- beta-dibarium titanate, V(O)⁰, O-rich: ML-r²SCAN energy of formation 6.16 eV
- orthorhombic calcium indium oxide [Pnma], V(O)⁰, O-rich: ML-r²SCAN energy of formation 4.50 eV
- LaZnGa3Fe3Pt [I4/mmm], neutral Ga vacancy, Ga-rich: ML-r²SCAN energy of formation 1.84 eV
- orthorhombic Co7Mn [Fmmm], V(Co)⁰, Co-rich: ML-r²SCAN energy of formation 1.63 eV
- rhombohedral Ba6RhS [R-3], V(Ba)⁰, Ba-rich: ML-r²SCAN energy of formation 1.35 eV
- rhombohedral CdNa2O6Sn2 [R-3], V(O)⁰, O-rich: ML-HSE06 energy of formation 4.15 eV
- orthorhombic BFN2Pb2 [Pnma], V(Pb)⁰, Pb-rich: ML-r²SCAN energy of formation 3.36 eV
- trigonal SbY2 [P-3m1], V(Y)⁰, Y-rich: ML-r²SCAN energy of formation 1.04 eV
- orthorhombic BaFe2S4 [Fddd], V(Ba)⁰, Ba-rich: ML-r2SCAN+rVV10 energy of formation 7.22 eV
- orthorhombic AsLaRh2 [Cmcm], V(La)⁰, La-rich: ML-r²SCAN energy of formation 4.70 eV
- orthorhombic BIr2 [Pnnm], V(Ir)⁰, Ir-rich: ML-r²SCAN energy of formation 1.09 eV
- orthorhombic Fe5Zn3 [Pmm2], V(Fe)⁰, Fe-rich: ML-r²SCAN energy of formation 1.05 eV
- triclinic Ag5Al15B2SSe27 [P-1], V(Se)⁰, Se-rich: ML-r2SCAN+rVV10 energy of formation 2.40 eV
- YTi30C31 [R-3], neutral C vacancy, C-rich: ML-r²SCAN energy of formation -0.09 eV
- tetragonal B2CFe2NY2 [P4mm], V(N)⁰, N-rich: ML-r²SCAN energy of formation 3.12 eV
- C19H14N2 [P-1], neutral C vacancy, C-rich: ML-r²SCAN energy of formation 0.11 eV
- rhombohedral AlMgPd4Sc2 [R-3m], V(Al)⁰, Al-rich: ML-r²SCAN energy of formation 2.55 eV
- monoclinic Ca2Gd2O5 [C2/c], V(Ca)⁰, Ca-rich: ML-r2SCAN+U energy of formation 8.56 eV
- tetragonal As2CuO6 [P42/mnm], V(O)⁰, O-rich: ML-r²SCAN energy of formation 2.59 eV
- monoclinic AuF31Ge16 [Pm], V(F)⁰, F-rich: ML-r2SCAN+rVV10 energy of formation 4.02 eV
- rhombohedral CaO6Pb3 [R3], V(O)⁰, O-rich: ML-r²SCAN energy of formation 1.27 eV
- rhombohedral CdHg2STe2 [R3], V(S)⁰, S-rich: ML-r2SCAN+rVV10 energy of formation 1.67 eV
- Sr3YN3 [Cmcm], neutral N vacancy, N-rich: ML-r²SCAN energy of formation 2.17 eV
- tetragonal Ag2Ni2Sc3 [I4mm], V(Ni)⁰, Ni-rich: ML-r²SCAN energy of formation 1.04 eV
- Hf3Zn6Te4S8 [Cmce], neutral S vacancy, S-rich: ML-r²SCAN energy of formation 3.60 eV
- rhombohedral Te8ThZn6 [R-3], V(Te)⁰, Te-rich: ML-r²SCAN energy of formation 2.65 eV
- MoPdTc8 [P-31c], neutral Pd vacancy, Pd-rich: ML-r²SCAN energy of formation 2.26 eV
- hexagonal C3Hf2SiTi2 [P63/mmc], V(Si)⁰, Si-rich: ML-r²SCAN energy of formation 1.66 eV
- hexagonal CGe3Y5 [P63/mcm], V(Y)⁰, Y-rich: ML-PBEsol energy of formation 3.28 eV
- cubic CaLaPd4 [F-43m], V(Ca)⁰, Ca-rich: ML-r²SCAN energy of formation 2.21 eV
- Sc3Os4Zn [Pmmm], neutral Os vacancy, Os-rich: ML-r²SCAN energy of formation 0.43 eV
- orthorhombic HfMg2Pd3 [Cmmm], V(Hf)⁰, Hf-rich: ML-r²SCAN energy of formation 2.17 eV